# Approximate values from a learned model for possibly hypothetical materials (not simulated directly)

ML-r²SCAN predicts that Dy₂CuAg (Fm3̄m, No. 225) has a plasma frequency of 4.99 eV.
ML-r²SCAN, from the Fermi surface gives Au₃Cd₂In (P3̄m1, No. 164) a mean plasma frequency of 8.20 eV.
ML-r²SCAN gives Fe₂Mg₆Rh (C2/m, No. 12) a plasma frequency of 4.04 eV.
ML-r²SCAN predicts that Nd2ZrCo4NiAs5 (I4/mmm) has a plasma frequency of 3.21 eV.
ML-r²SCAN gives Au₄AlSn (P1̄, No. 2) a plasma frequency of 5.77 eV.
ML-r²SCAN+rVV10 gives MnSeS₄ (P2/m, No. 10) a plasma frequency of 0.54 eV.
ML-r²SCAN gives ScZn₂Ga (Cmc2₁, No. 36) a plasma frequency of 4.25 eV.
ML-r²SCAN gives NiRhCo₂ (P4mm, No. 99) a plasma frequency of 6.37 eV.
ML-r²SCAN+rVV10 predicts that La₄SbPd₂S (Imma, No. 74) has a plasma frequency of 2.13 eV.
ML-r²SCAN gives Ca₂ScAlO (P4/mmm, No. 123) a plasma frequency of 1.03 eV.
ML-r²SCAN gives Tl₅Ga₁₀Ni₃Rh₃ (P4/nmm, No. 129) a plasma frequency of 3.95 eV.
ML-r²SCAN predicts that Zn₂Y₃Sn₂ (Cmmm, No. 65) has a plasma frequency of 3.13 eV.
ML-r²SCAN predicts that Ca₄Al₃Pd (Pmmm, No. 47) has a plasma frequency of 4.84 eV.
ML-r²SCAN+U predicts that Ac₈Mn₄SbRu₃O₂₈ (Imma, No. 74) has a plasma frequency of 0.82 eV.
ML-r²SCAN predicts that Sr₄Si₇ (C222₁, No. 20) has a plasma frequency of 1.46 eV.
ML-r²SCAN gives Cr₃Sc₂Rh (Fd3̄m, No. 227) a plasma frequency of 2.14 eV.
ML-r²SCAN gives TiHf₆Ga (P1̄, No. 2) a plasma frequency of 2.35 eV.
ML-r²SCAN predicts that HfPd4Al3 (R-3m) has a plasma frequency of 5.09 eV.
ML-r²SCAN gives Ti11Al4Ge (Pmma) a plasma frequency of 1.88 eV.
ML-r²SCAN predicts that ScMg₃Zr₂ (C2/m, No. 12) has a plasma frequency of 2.59 eV.
ML-r²SCAN gives Cu₅Sn₂ (Cmcm, No. 63) a plasma frequency of 7.22 eV.
ML-r²SCAN+rVV10 gives PoTe (Cmcm, No. 63) a plasma frequency of 8.92 eV.
ML-r²SCAN predicts that Ca2Cu3AlSi4 (P-4m2) has a plasma frequency of 4.65 eV.
ML-r²SCAN gives LaTl₃Cu₄Bi₁₂ (I4/mmm, No. 139) a plasma frequency of 3.87 eV.
ML-r²SCAN gives Rh₆Zn₅Ga (Cmmm, No. 65) a plasma frequency of 6.38 eV.
ML-r²SCAN gives Y₃ZrIr₈ (R3m, No. 160) a plasma frequency of 2.78 eV.
ML-r²SCAN predicts that Fe2PtAl (F-43m) has a plasma frequency of 5.99 eV.
ML-r²SCAN predicts that SrLaAl₁₈Ni₁₄ (I4/mmm, No. 139) has a plasma frequency of 3.72 eV.
ML-r²SCAN predicts that BaRh₄Ge (Pmma, No. 51) has a plasma frequency of 3.07 eV.
ML-r²SCAN gives Ti₄B₂N (C2/m, No. 12) a plasma frequency of 3.60 eV.
ML-r²SCAN gives La2MnRh2 (C2/m) a plasma frequency of 2.18 eV.
ML-r²SCAN predicts that Ta₂Tc (I4/mmm, No. 139) has a plasma frequency of 5.73 eV.